Surrogate-model predictions

Crystal, Functional, Remark, Result
Cmcm TiSi2(010) on Fm-3m HfO2(110), ML-estimated r²SCAN+rVV10, this method failed a lab check: work of separation, ideal work of separation (W_sep) 2.57 J m⁻²
I4/mcm Co2B(101) on P-3m1 BaMg2Bi2(10-11), ML-estimated r²SCAN+rVV10, this method failed a lab check: work of separation, ideal work of separation (W_sep) 1.48 J m⁻²
hexagonal NbN(10-10)/cubic CdS(100) interface, ML-estimated r²SCAN+rVV10, this method failed a lab check: work of separation, ideal work of separation (W_sep) 0.6 J m⁻²
cubic InP(110)/tetragonal CuGaTe₂(110) interface, ML-estimated r²SCAN+rVV10, -, ideal work of separation (W_sep) 1.32 J m⁻²
orthorhombic YGe(001)/fcc Ag(111) interface, ML-estimated r²SCAN+rVV10, -, ideal work of separation (W_sep) 1.65 J m⁻²
hexagonal Ta₂AlC(0001)/rhombohedral RbHoS₂(11-20) interface, ML-estimated r²SCAN+rVV10, this method failed a lab check: work of separation, ideal work of separation (W_sep) 1.79 J m⁻²
Sr(001) on YTaO4(010) (M′-fergusonite structure), ML-estimated r²SCAN+rVV10, this method failed a lab check: a work of adhesion's change between two substrates, separation work 0.87 J m⁻²
Fd-3m LaNi2(110) on Pm-3m YbHg(110), ML-estimated r²SCAN+rVV10, -, ideal work of separation (W_sep) 2.37 J m⁻²
orthorhombic PtSi(101)/tetragonal KN₃(112) interface, ML-estimated r²SCAN+rVV10, this method failed a lab check: work of separation, ideal work of separation (W_sep) 0.54 J m⁻²
bcc Nb(111)/monoclinic Ni₃Sn₄(20-1) interface, ML-estimated r²SCAN+rVV10, -, ideal work of separation (W_sep) 3.56 J m⁻²
hexagonal SrAg₅(0001)/perovskite LaRhO₃(110) interface, ML-estimated r²SCAN+rVV10, this method failed a lab check: work of separation, ideal work of separation (W_sep) 2.2 J m⁻²
trigonal Sc₂C(01-11)/trigonal TiTe₂(0001) interface, ML-estimated r²SCAN+rVV10, -, ideal work of separation (W_sep) 1.32 J m⁻²
bcc W(100)/CrB-type TaB(010) interface, ML-estimated r²SCAN+rVV10, -, ideal work of separation (W_sep) 8.58 J m⁻²
Pm-3n V3Sn(110) on I4/mcm Mo5Si3(110), ML-estimated r²SCAN+rVV10, -, ideal work of separation (W_sep) 5.65 J m⁻²
hexagonal ZrB₂(10-11)/orthorhombic LaGaO₃(100) interface, ML-estimated r²SCAN+rVV10, this method failed a lab check: work of separation, ideal work of separation (W_sep) 2.09 J m⁻²
La(111)/wurtzite-type BeO(10−10), ML-estimated r²SCAN+rVV10, this method failed a lab check: a work of adhesion's change between two substrates, separation work 0.85 J m⁻²
fcc Rh(111)/tetragonal SnO₂(110) interface, ML-estimated r²SCAN+rVV10, this method failed a lab check: work of separation, ideal work of separation (W_sep) 1.77 J m⁻²
L12 NbIr₃(100)/orthorhombic Sb₂S₃(101) interface, ML-estimated r²SCAN+rVV10, this method failed a lab check: work of separation, ideal work of separation (W_sep) 2.94 J m⁻²
Cmcm YGe3(010) on C2/m Nb2Se(001), ML-estimated r²SCAN+rVV10, -, ideal work of separation (W_sep) 1.67 J m⁻²
cubic ScSe(100)/pyrochlore Ca₂Ta₂O₇(100) interface, ML-estimated r²SCAN+rVV10, this method failed a lab check: work of separation, ideal work of separation (W_sep) 0.73 J m⁻²
orthorhombic Hf₃AlN(010)/tetragonal HfH₂(101) interface, ML-estimated r²SCAN+rVV10, -, ideal work of separation (W_sep) 3.11 J m⁻²
P63/mmc RhTe(10-10) on Fm-3m Co2MnSi(110), ML-estimated r²SCAN+rVV10, -, ideal work of separation (W_sep) 2.36 J m⁻²
B20 PdGa(110)/trigonal SiO₂(10-11) interface, ML-estimated r²SCAN+rVV10, this method failed a lab check: work of separation, ideal work of separation (W_sep) 1.71 J m⁻²
trigonal CaI₂(0001)/orthorhombic AlTaO₄(001) interface, ML-estimated r²SCAN+rVV10, -, ideal work of separation (W_sep) 0.24 J m⁻²
hexagonal Ta₂AlC(0001)/cubic BaMoO₃(110) interface, ML-estimated r²SCAN+rVV10, -, ideal work of separation (W_sep) 2.82 J m⁻²
hexagonal LaZn₅(0001)/hexagonal LiPd(0001) interface, ML-estimated r²SCAN+rVV10, -, ideal work of separation (W_sep) 3.16 J m⁻²
cubic Si(111)/half-Heusler LiZnN(110) interface, ML-estimated r²SCAN+rVV10, -, ideal work of separation (W_sep) 2.23 J m⁻²
cubic NbC(100)/orthorhombic Nb₂C(100) interface, ML-estimated r²SCAN+rVV10, -, ideal work of separation (W_sep) 3.44 J m⁻²
Ce(001)/Ti-terminated 211 MAX-type Ti₂AlC(0001), ML-estimated r²SCAN+rVV10, "this method has passed no lab check, and failed one on pairs that react", separation work 2.94 J m⁻²
C15 MgCu₂(110)/cubic LaH₂(111) interface, ML-estimated r²SCAN+rVV10, -, ideal work of separation (W_sep) 1.98 J m⁻²
half-Heusler ZrCoBi(100)/zircon-type NbBO₄(110) interface, ML-estimated r²SCAN+rVV10, -, ideal work of separation (W_sep) 1.8 J m⁻²
CsCl-type SmRh(111)/hexagonal MoC(11-20) interface, ML-estimated r²SCAN+rVV10, -, ideal work of separation (W_sep) 3.75 J m⁻²